Estimated by a model fitted to DFT

With ML-estimated HSE, we obtain for a C–Mg defect pair (C_N–Mg_B) in c-boron nitride a binding energy (positive if they attract) (C_N(+1) + Mg_B(+1) + h⁺ → C_N–Mg_B(+3)) of 1.68 eV.

Calculations on Li on Zn's site next to interstitial Cl in wurtzite ZnO (space group P63mc) with ML-estimated HSE yield a binding energy (positive if they attract) (between neutral defects) of 3.54 eV.

With estimated HSE, we obtain for Sn on Si's site next to Ti on Si's site in 4H-SiC (space group P63mc) a binding energy (positive if they attract) (Sn_Si(0) + Ti_Si(0) → Sn_Si–Ti_Si(0)) of -0.01 eV.

With ML-predicted HSE, we obtain for a vacancy–Fe defect pair (Va_O–Fe_i) in monoclinic zirconia a binding energy (positive if they attract) (between neutral defects) of 0.94 eV.

With ML-estimated HSE, we obtain for a Ga–Zr defect pair (Ga_Mg–Zr_Mg) in magnesium oxide (space group Fm-3m) a binding energy (positive if they attract) (Fermi level at the conduction band's bottom) of 0.58 eV.

With surrogate HSE, we obtain for a Fe–Li defect pair (Fe_Ga–Li_i) in zinc blende gallium arsenide a binding energy (positive if they attract) (Fe_Ga(0) + Li_i(+1) → Fe_Ga–Li_i(+1)) of 0.12 eV.

With surrogate HSE, we obtain for a Si–Zr defect pair (Si_Mo–Zr_Mo) in 2H-molybdenum disulfide (space group P6_3/mmc) a binding energy (positive if they attract) (Si_Mo(0) + Zr_Mo(-2) + h⁺ → Si_Mo–Zr_Mo(-1)) of 0.47 eV.

Calculations on a Cl–Re defect pair (Cl_Te–Re_Cd) in sphalerite-type cadmium telluride with ML-predicted HSE yield a binding energy (positive if they attract) (Cl_Te(+1) + Re_Cd(0) → Cl_Te–Re_Cd(+1)) of 0.25 eV.

With ML-predicted HSE, we obtain for B on Hf's site next to interstitial C in HfZrO4 (space group Pc) (an ordered alloy) a binding energy (positive if they attract) (B_Hf(-1) + C_i(+2) → B_Hf–C_i(+1)) of 3.32 eV.

With surrogate HSE, we obtain for Ca on Si's site next to P on N's site in Si2N2O (space group Cmc21) a binding energy (positive if they attract) (Ca_Si(0) + P_N(0) → Ca_Si–P_N(0)) of 2.25 eV.

With ML-predicted HSE, we obtain for a Zn–Zr defect pair (Zn_Al–Zr_Al) in theta-alumina a binding energy (positive if they attract) (between neutral defects) of 5.11 eV.

With ML-estimated HSE, we obtain for a P–vacancy defect pair (P_O–Va_O) in IGZO (space group P2/m) (an ordered alloy) a binding energy (positive if they attract) (between neutral defects) of 1.38 eV.

Calculations on Na on Ge's site next to Sr on Ge's site in rutile GeO2 (space group P42/mnm) with ML-HSE yield a binding energy (positive if they attract) (Na_Ge(-1) + Sr_Ge(0) → Na_Ge–Sr_Ge(-1)) of 2.32 eV.

Calculations on a Hf–Co defect pair (Hf_Zr–Co_i) in zirconium silicate (space group I4_1/amd) with ML-estimated HSE yield a binding energy (positive if they attract) (Hf_Zr(0) + Co_i(+2) → Hf_Zr–Co_i(+2)) of 0.08 eV.

Calculations on a N–Co defect pair (N_O–Co_i) in wurtzite beryllium oxide (space group P6_3mc) with ML-predicted HSE yield a binding energy (positive if they attract) (N_O(-1) + Co_i(-3) → N_O–Co_i(-4)) of -0.8 eV.

Calculations on interstitial Cr next to interstitial K in alpha-quartz SiO2 (space group P3221) with ML-predicted HSE yield a binding energy (positive if they attract) (between neutral defects) of 2.15 eV.

Calculations on a Cr–Ni defect pair (Cr_i–Ni_i) in diamond cubic silicon with estimated HSE yield a binding energy (positive if they attract) (Fermi level at mid-gap) of 0.22 eV.

Calculations on a Ga–S defect pair (Ga_Si–S_Si) in zinc blende Si0.5Ge0.5 (an ordered alloy) with ML-estimated HSE yield a binding energy (positive if they attract) (Ga_Si(-1) + S_Si(+1) → Ga_Si–S_Si(0)) of 0.37 eV.

Calculations on a Mg–P defect pair (Mg_Si–P_Si) in zircon-type hafnium silicate with ML-estimated HSE yield a binding energy (positive if they attract) (Mg_Si(-2) + P_Si(-1) → Mg_Si–P_Si(-3)) of -0.29 eV.

Calculations on interstitial Li next to interstitial O in β-Ga2O3 (space group C2/m) with ML-predicted HSE yield a binding energy (positive if they attract) (Li_i(+1) + O_i(+1) → Li_i–O_i(+2)) of -0.18 eV.

With ML-HSE, we obtain for a Sr–Co defect pair (Sr_W–Co_i) in 2H-tungsten diselenide (space group P6_3/mmc) a binding energy (positive if they attract) (between neutral defects) of 1.66 eV.

With ML-estimated HSE, we obtain for a Te–Y defect pair (Te_F–Y_Ca) in calcium fluoride (space group Fm-3m) a binding energy (positive if they attract) (Te_F(-1) + Y_Ca(+1) → Te_F–Y_Ca(0)) of 1.07 eV.

With surrogate HSE, we obtain for an Al–Sr defect pair (Al_Hf–Sr_Hf) in monoclinic hafnium oxide a binding energy (positive if they attract) (Fermi level at mid-gap) of 0.22 eV.

Calculations on Al on Ge's site next to Ru on Ge's site in diamond-cubic Ge (space group Fd-3m) with surrogate HSE yield a binding energy (positive if they attract) (Al_Ge(-1) + Ru_Ge(+2) → Al_Ge–Ru_Ge(+1)) of 0.81 eV.